# Machine-learning estimates for known or invented materials (not calculations)

1. rhombohedral Bi2Se3 (0001)/TiO2 (110) (P4_2/mnm) heterointerface: ML-r²SCAN+rVV10 with HSE06 band edges valence offset (film less substrate) 2.21 eV